Machine-learning estimates for real and hypothetical materials (not first-principles results)

When P-3c1 Mg4Ta2O9(0001) on R-3m KNdS2(0001) is calculated with ML-r2SCAN+rVV10 with HSE06 band edges (remark: 4f levels left out), the valence-band offset (Mg4Ta2O9 minus KNdS2) is -1.72 eV.
We ran ML-r2SCAN on Ag2In2CO6 (No. 12) (remark: without LO-TO splitting) and found that its top zone-centre optical mode is 1271 cm-1.
We ran ML-r2SCAN with hybrid band edges on the a-Al0.8Sc0.2O1.29N0.14/monolayer molybdenum ditelluride insulator-semiconductor interface (remark: a learned potential made the glass; this method failed a lab check) and found that its conduction-band offset ΔE_c (Al0.8Sc0.2O1.29N0.14 relative to MoTe2) is 1.74 eV.
When C13H15BrO3 (No. 4) is calculated with ML-HSE06, the estimated electronic band gap is 4.66 eV.
We ran ML-HSE06 on Bi2O2(SeO4) (No. 68) and found that its estimated electronic band gap is 3.52 eV.
When the (100) face of ZnIrSbO6 (No. 102) is calculated with ML-r2SCAN, the specific surface energy is 1.42 J/m2.
We ran ML-r2SCAN on TaMnAl6 (No. 123) (remark: without LO-TO splitting) and found that its top zone-centre optical mode is 394 cm-1.
When CaSn(BO3)2 (No. 148) is calculated with ML-HSE06, the high-frequency dielectric constant is 3.00.
We ran ML-r2SCAN and r2SCAN+rVV10 on Mg2TeP3Rh3S7 (No. 2) and found that its ε(0) is 13.7.
When amorphous Sn47In38Ti15 oxide is calculated with ML-r2SCAN+rVV10 (remark: a learned potential made the glass), the energy of formation ΔE_f is -2.01 eV atom⁻¹.
When Im-3m Li(110) on P-42m AgIn5Te8(001) is calculated with ML-r2SCAN+rVV10 with HSE06 band edges (remark: this method failed a lab check), the electron barrier height is 0.40 eV.
When amorphous Se62Si17Te21 is calculated with ML-r2SCAN (remark: a learned potential made the glass), the low-frequency dielectric constant is 10.3.
We ran ML-r2SCAN+rVV10 on amorphous Zr0.48Sc0.38B0.14O1.74 (remark: a learned potential made the glass) and found that its mass density is 4.57 g/cm3.
When the (110) face of Ca2TiO4 (No. 139) is calculated with ML-r2SCAN+rVV10, the specific surface energy is 1.18 J/m2.
We ran ML-HSE06 on LaAg(SO4)2 (No. 2) and found that its estimated electronic band gap is 5.76 eV.
When substitutional N on the O site in Sr2Y(CO3)2F3 (No. 60) is calculated with ML-r2SCAN with HSE06 band edges (remark: further charges may be stable), the (0/−) charge transition level above the VBM is 3.24 eV.
When amorphous Zn0.71W0.17Ge0.12O1.46 is calculated with ML-r2SCAN+rVV10 (remark: a learned potential made the glass), the Young's modulus (Y) is 73 GPa.
We ran ML-r2SCAN+rVV10 with HSE06 band edges on antimony(01-12)/monolayer molybdenum disulfide (remark: this method failed a lab check) and found that its electron barrier height is 0.33 eV.
We ran ML-r2SCAN+rVV10 on the (211) face of manganese(VI) oxide (No. 41) and found that its ionization potential (IP) is 7.46 eV.
We ran ML-r2SCAN+rVV10 on amorphous Ta74Ti26 oxide (remark: a learned potential made the glass) and found that its mass density is 6.80 g/cm3.
When Ca2ZrSnSi2O10 (P-1) is calculated with ML-PBE0, the high-frequency dielectric constant is 3.16.
We ran ML-HSE06 on C13H14N2As (No. 2) and found that its estimated electronic band gap is 3.15 eV.
When the (110) surface of V8Ge3TeO24 (Cm) is calculated with ML-r2SCAN+U, the ionization potential (IP) is 6.24 eV.
When LaZn3Ga3 (P21/m) is calculated with ML-r2SCAN, the ΔH_f is -0.35 eV atom⁻¹.